Neural-network predictions for possibly hypothetical materials.

## Sc3Li3Sb4 (I-43d)
ML-DFT (r2SCAN) results
C12: 29 GPa

## Sn4CrRu3 (P4/mmm, #123)
ML-DFT (r2SCAN) results
C12: 101 GPa

## Sc4Mn2Ga11Fe4 (I4mm, #107)
ML-DFT (r2SCAN) results
C12: 54 GPa

## Sn5Sb4Te (Immm)
ML-r2SCAN+rVV10 results
C12: 32 GPa

## Ni(PO3)2 (R-3, #148)
ML-r2SCAN+U results
C12: 33 GPa

## Pt5VIr6 (Immm, #71)
ML-DFT (r2SCAN) results
C12: 240 GPa

## Mn3Co2CuP5 (P63/m, #176)
ML-DFT (r2SCAN) results
C12: 64 GPa

## K2Sc2(SO3)Br4 (P21/m)
ML-DFT (r2SCAN) results
C12: 16 GPa

## Y2HfSn3 (I4/mmm, #139)
ML-DFT (r2SCAN) results
C12: 67 GPa

## CaGa2Te2Se2 (Cccm, #66)
ML-r2SCAN+rVV10 results
C12: 20 GPa

## LaPt2Al4Si (P4/nmm, #129)
ML-DFT (r2SCAN) results
C12: 79 GPa

## Ba2In3Sn (Cm, #8)
ML-DFT (r2SCAN) results
C12: 24 GPa

## Nb2Pd3Se8 (Pbam, #55)
ML-DFT (r2SCAN) results
C12: 12 GPa

## ScTa2Al4 (I4/mmm, #139)
ML-DFT (r2SCAN) results
C12: 104 GPa

## In3Al5O12 (Pmna)
ML-DFT (r2SCAN) results
C12: 129 GPa

## Ba2NbO(AsO4)2F (P21, #4)
ML-DFT (r2SCAN) results
C12: 37 GPa

## Ca2NaFeO3S (P4/nmm)
ML-DFT (r2SCAN) results
C12: 71 GPa

## Mg4RhGaIn2 (P-6m2, #187)
ML-DFT (r2SCAN) results
C12: 72 GPa

## Ti5Be12Cu6Mo (C2/m, #12)
ML-DFT (r2SCAN) results
C12: 82 GPa

## Sc4PtRh2Zn (R-3m, #166)
ML-DFT (r2SCAN) results
C12: 99 GPa

## Rb4Ge4Sb3As (P312, #149)
ML-r2SCAN+rVV10 and r2SCAN results
C12: 13 GPa

## CrNiMoOs3Ru2 (P-31m)
ML-DFT (r2SCAN) results
C12: 201 GPa

## K4Na6Ti4S2O11 (R-3m, #166)
ML-DFT (r2SCAN) results
C12: 36 GPa

## MgS3O9 (Cc, #9)
ML-r2SCAN+U results
C12: 18 GPa

## LaYBi2 (R-3m, #166)
ML-r2SCAN+rVV10 results
C12: 27 GPa

## NiBi2 (P-1)
ML-DFT (r2SCAN) results
C12: 30 GPa

## RuCoPd2 (I4/mmm)
ML-DFT (r2SCAN) results
C12: 155 GPa

## RuRh4Zn2Ge (P4/mmm, #123)
ML-DFT (r2SCAN) results
C12: 133 GPa

## TiHf5Mn4 (P4/mmm)
ML-DFT (r2SCAN) results
C12: 46 GPa

## Ni7PdSi8 (P3212)
ML-DFT (r2SCAN) results
C12: 147 GPa

## RhPd4Al (Cmmm, #65)
ML-DFT (r2SCAN) results
C12: 169 GPa

## V3Ni (Pmmm, #47)
ML-DFT (r2SCAN) results
C12: 133 GPa